Machine-learning estimates, not calculations

We ran ML-estimated r2SCAN+rVV10 on cubic NaBr (110) on top of orthorhombic Sr3P4 (100) and found that its separation work is 0.49 J/m2. When trigonal HfTe2 (0001) on top of hexagonal Ho (10-11) is calculated with ML-estimated r2SCAN+rVV10, the separation work is 1.61 J/m2.